Machine-learning estimates, not calculations

1. gallium mononitride [P6_3mc], interstitial bismuth (Bi_i) diffusion, wurtzite, 3+ charge state: estimated r2SCAN migration barrier 1.54 eV
2. calcium difluoride [Fm-3m], interstitial lanthanum (La_i) diffusion, fluorite-type, 3+ charge state: surrogate HSE06 migration barrier 2.98 eV
3. zinc telluride [F-43m], migration of the Nb_Zn–V_Zn pair, zinc-blende, 1- charge state: surrogate r2SCAN migration barrier 1.53 eV
4. magnesium monoxide [Fm-3m], interstitial copper (Cu_i) diffusion, rock-salt, neutral charge state: ML-estimated r2SCAN migration barrier 0.44 eV
5. molybdenum [Im-3m], migration of the Y_Mo–V_Mo pair, bcc: ML-estimated r2SCAN migration barrier 1.64 eV
6. ordered Si0.5Ge0.5 [F-43m], interstitial iodine (I_i) diffusion, ordered zinc-blende, 1+ charge state: ML-estimated HSE06 migration barrier 1.9 eV
7. aluminium arsenide [F-43m], interstitial carbon (C_i) diffusion, zinc-blende, 2+ charge state: surrogate r2SCAN migration barrier 0.87 eV
8. gallium sesquioxide [C2/m], migration of the Ta_Ga–V_Ga pair, β-phase, 1- charge state: estimated r2SCAN migration barrier 2.74 eV
9. aluminium nitride [P6_3mc], interstitial molybdenum (Mo_i) diffusion, wurtzite, 1+ charge state: estimated r2SCAN migration barrier 2.25 eV
10. boron nitride [P6_3/mmc], interstitial cobalt (Co_i) diffusion, hexagonal, 1- charge state: ML-r2SCAN migration barrier 0.32 eV
11. carborundum [F-43m], interstitial manganese (Mn_i) diffusion, 3C, neutral charge state: estimated r2SCAN migration barrier 2.39 eV
12. zinc monosulfide [F-43m], interstitial platinum (Pt_i) diffusion, zinc-blende, 1+ charge state: ML-estimated r2SCAN migration barrier 0.47 eV
13. ZrO2 [P21/c], Te migration by the interstitial mechanism, monoclinic, charge +6: estimated r2SCAN migration barrier 2.65 eV
14. tungsten(IV) sulfide [P6_3/mmc], interstitial molybdenum (Mo_i) diffusion, bulk 2H, neutral charge state: estimated r2SCAN migration barrier 1.39 eV
15. titanium(IV) oxide [I4_1/amd], interstitial tungsten (W_i) diffusion, anatase, 3+ charge state: ML-predicted r2SCAN migration barrier 1.63 eV
16. lithium metatantalate [R3c], interstitial tungsten (W_i) diffusion, rhombohedral, 2+ charge state: surrogate r2SCAN migration barrier 2.05 eV
17. YOF [R-3m], As migration by the interstitial mechanism, rhombohedral, charge +1: surrogate r2SCAN migration barrier 1.49 eV
18. tin(II) oxide [P4/nmm], interstitial bromine (Br_i) diffusion, tetragonal, 1+ charge state: estimated HSE06 migration barrier 0.74 eV
19. silicon(IV) oxide [P3_221], migration of the F_O–V_O pair, α-quartz, 3+ charge state: ML-r2SCAN migration barrier 3.24 eV
20. Si [Fd-3m], As migration by the vacancy mechanism, diamond-cubic, on Si's site, paired with a vacancy of Si, charge +1: estimated r2SCAN migration barrier 1.18 eV
21. hafnium(IV) oxide [P2_1/c], interstitial arsenic (As_i) diffusion, monoclinic, 1+ charge state: ML-estimated r2SCAN migration barrier 2.8 eV
22. germanium [Fd-3m], interstitial copper (Cu_i) diffusion, diamond-cubic, 2+ charge state: ML-predicted HSE06 migration barrier 0.2 eV
23. diindium trioxide [Ia-3], migration of the Cl_O–V_O pair, bixbyite, 1+ charge state: ML-r2SCAN migration barrier 2.62 eV
24. germanium(IV) oxide [P3_121], interstitial boron (B_i) diffusion, α-quartz, neutral charge state: ML-r2SCAN migration barrier 1.78 eV
25. Al2O3 [R-3c], As migration by the interstitial mechanism, corundum, charge +3: estimated HSE06 migration barrier 2.94 eV
26. gallium monoarsenide [F-43m], migration of the F_As–V_As pair, zinc-blende, 1+ charge state: estimated HSE06 migration barrier 2.58 eV
27. cadmium(II) telluride [F-43m], interstitial carbon (C_i) diffusion, zinc-blende, neutral charge state: estimated r2SCAN migration barrier 0.69 eV
28. scandium sesquioxide [Ia-3], interstitial sulfur (S_i) diffusion, bixbyite, 2- charge state: ML-estimated r2SCAN migration barrier 1.83 eV
29. MoS2 [P63/mmc], He migration by the interstitial mechanism, bulk 2H, charge +2: estimated HSE06 migration barrier 0.92 eV
30. tin(IV) oxide [P4_2/mnm], interstitial titanium (Ti_i) diffusion, rutile, 2+ charge state: surrogate r2SCAN migration barrier 1.03 eV
31. ZnO [P63mc], Sn migration by the vacancy mechanism, wurtzite, on Zn's site, paired with a vacancy of Zn, charge -2: ML-r2SCAN migration barrier 1.35 eV
32. indium monophosphide [F-43m], interstitial yttrium (Y_i) diffusion, zinc-blende, 3+ charge state: ML-r2SCAN migration barrier 1.53 eV